# Neural-network predictions for real and hypothetical materials (not first-principles results)

crystal, space group, method, ħω_p [eV]
LaCd2SnPd4Ru, Fmmm, ML-r²SCAN, 3.19
BaSr21Zr7Cu17Ni2, Pmm2, ML-r²SCAN, 1.73